These calculated values have been blurred a little, so none is exact

Formula  System  Theory  Remark  Result
alpha-quartz SiO2  F at an interstitial site with an extra F atom between lattice sites as its nearest neighbour  approximate HSE06  the host may rearrange around F_i–F_i(0); F_i can rearrange into a lower defect  stabilization energy of the pair in F_i(0) + F_i(0) → F_i–F_i(0) 2.58 eV
3C-SiC  nearest-neighbor pair of substitutional B on the Si sublattice and B replacing a C atom  approximate HSE06  -  energy released by the reaction B_C(+1) + B_Si(0) → B_C–B_Si(+1) 1.8 eV